Surrogate-model predictions

I4/mmm NbGa3(112) on C2/m NbSb2(001) / surrogate r2SCAN+rVV10 / separation work: 2.88 J m-2
I4/mcm Ir3Si(001) on Pnma Sn2S3(001) / surrogate r2SCAN+rVV10 (remark: this method failed a lab check: work of separation) / separation work: 1.93 J m-2
YGe(010) (Cmcm) grown on TmAu(111) (Pm3̄m) / surrogate r2SCAN+rVV10 / separation work: 2.2 J m-2
Be(0001) on PbO(001) (litharge structure) / surrogate r2SCAN+rVV10 (remark: this method failed a lab check: a work of adhesion's change between two substrates) / ideal work of separation (W_sep): 0.41 J m-2
TlAgTe(100) (Pnma) grown on LiO(101̄0) (P6₃/mmc) / surrogate r2SCAN+rVV10 / separation work: 0.49 J m-2
Pm-3m Ca3PN(100) on P4/nmm LaOCl(001) / surrogate r2SCAN+rVV10 / separation work: 0.44 J m-2
Pt₃Si(111̄) (C2/m) grown on Au(100) (Fm3̄m) / surrogate r2SCAN+rVV10 / separation work: 2.85 J m-2
K₂PtS₂(011) (Immm) grown on Bi₂O₂Se(101) (I4/mmm) / surrogate r2SCAN+rVV10 / separation work: 0.53 J m-2
Mg₂Ge(110) (Fm3̄m) grown on HfSe₃(101) (P2₁/m) / surrogate r2SCAN+rVV10 / separation work: 1.23 J m-2
TiN(100) (Fm3̄m) grown on Zr₂InN(101̄0) (P6₃/mmc) / surrogate r2SCAN+rVV10 / separation work: 1.23 J m-2
WC(101̄0) (P6̄m2) grown on Ni₃Sn₄(001) (C2/m) / surrogate r2SCAN+rVV10 / separation work: 2.99 J m-2
Ti₅Se₄(100) (I4/m) grown on ZnSe(110) (F4̄3m) / surrogate r2SCAN+rVV10 (remark: this method failed a lab check: work of separation) / separation work: 0.3 J m-2
Ir₃Si₄(100) (Pnma) grown on GaN(112̄0) (P6₃mc) / surrogate r2SCAN+rVV10 (remark: this method failed a lab check: work of separation) / separation work: 2.76 J m-2
Nb₃Sn(110) (Pm3̄n) grown on NaAlF₄(010) (Cmcm) / surrogate r2SCAN+rVV10 (remark: this method failed a lab check: work of separation) / separation work: 0.48 J m-2
Ti₂O₃(112̄0) (R3̄c) grown on BaAg₅(101̄0) (P6/mmm) / surrogate r2SCAN+rVV10 / separation work: 1.19 J m-2
ThTe(110) (Pm3̄m) grown on Ti₅Se₄(100) (I4/m) / surrogate r2SCAN+rVV10 / separation work: 0.9 J m-2
MoC(101̄0) (P6̄m2) grown on MgCl₂(0001) (P3̄m1) / surrogate r2SCAN+rVV10 (remark: this method failed a lab check: work of separation) / separation work: 0.36 J m-2
Ca(001)/tugarinovite-structured MoO₂(010) stack / surrogate r2SCAN+rVV10 (remark: this method has passed no lab check, and failed one on pairs that react) / ideal work of separation (W_sep): 2.63 J m-2
InTe(111) (Fm3̄m) grown on TaB₂(101̄1) (P6/mmm) / surrogate r2SCAN+rVV10 / separation work: 1.24 J m-2
Zr₂Ni(101) (I4/mcm) grown on ScSe(100) (Fm3̄m) / surrogate r2SCAN+rVV10 / separation work: 1.58 J m-2
Sr₄P₂O(110) (I4/mmm) grown on K₂PtCl₄(100) (P4/mmm) / surrogate r2SCAN+rVV10 / separation work: 0.65 J m-2
SrCl₂(111) (Fm3̄m) grown on FeP₂(010) (Pnnm) / surrogate r2SCAN+rVV10 / separation work: 0.29 J m-2
Ga(010)/ζ-Fe2N-structured Mo₂C(110) stack / surrogate r2SCAN+rVV10 (remark: this method has passed no lab check, and failed one on pairs that react) / ideal work of separation (W_sep): 3.4 J m-2
TiAl₃(101) (I4/mmm) grown on Nb₃Si₂(111) (P4/mbm) / surrogate r2SCAN+rVV10 / separation work: 3.83 J m-2